Estimated by a model fitted to DFT

Task: estimate the surrogate r²SCAN+rVV10 result for cubic LaPt₂ (110)/orthorhombic SrSnO₃ (001) (remark: this method failed a lab check: work of separation).
Answer: work of interfacial separation 2.53 J m⁻²

Q: What does surrogate r²SCAN+rVV10 give for bcc Nb (110)/tetragonal TaO₂ (110)?
A: The work of interfacial separation is 2.77 J m⁻².

Q: What does surrogate r²SCAN+rVV10 give for Fm-3m ErAs(100) on P63/mmc Hf2S(0001)?
A: The work of interfacial separation is 2.56 J m⁻².

Q: What does surrogate r²SCAN+rVV10 give for cubic TiC (100)/cubic ZnFe₂O₄ (100) (remark: this method failed a lab check: work of separation)?
A: The work of interfacial separation is 1.92 J m⁻².

Task: estimate the surrogate r²SCAN+rVV10 result for hexagonal NbSi₂ (101̄0)/bcc Mo (110).
Answer: work of interfacial separation 4.23 J m⁻²

Task: estimate the surrogate r²SCAN+rVV10 result for Sr (111) in contact with lithium niobate-type LiNbO₃ (112̄0) (remark: this method failed a lab check: a work of adhesion's change between two substrates).
Answer: work of separation (WoS) 1.51 J m⁻²

Q: What does surrogate r²SCAN+rVV10 give for cubic ZrIr₃ (100)/cubic ZrRh₃ (100)?
A: The work of interfacial separation is 6.56 J m⁻².

Task: estimate the surrogate r²SCAN+rVV10 result for P63/mcm Hf5Ge3(0001) on Fm-3m Co2FeAl(111).
Answer: work of interfacial separation 4.29 J m⁻²

Task: estimate the surrogate r²SCAN+rVV10 result for cubic CoSi₂ (111)/rhombohedral CuAlO₂ (112̄0) (remark: this method failed a lab check: work of separation).
Answer: work of interfacial separation 1.2 J m⁻²

Q: What does surrogate r²SCAN+rVV10 give for cubic ScAl₃ (110)/cubic ZnAl₂O₄ (110) (remark: this method failed a lab check: work of separation)?
A: The work of interfacial separation is 2.04 J m⁻².

Task: estimate the surrogate r²SCAN+rVV10 result for Fm-3m NaCl(100) on Fm-3m Rb2PtCl6(110).
Answer: work of interfacial separation 0.14 J m⁻²

Q: What does surrogate r²SCAN+rVV10 give for tetragonal HgCdTe₂ (100) [zincblende (110)]/triclinic Te₃SeO₈ (001)?
A: The work of interfacial separation is 0.28 J m⁻².